A fitted model's guesses for possibly hypothetical materials (not simulated directly)

We ran ML-r2SCAN with HSE06's shift on glassy ZnO-doped HfO₂ (11 mol% ZnO) (remark: a learned potential made the glass; this method failed a lab check) and found that its predicted Tauc gap is 5.35 eV.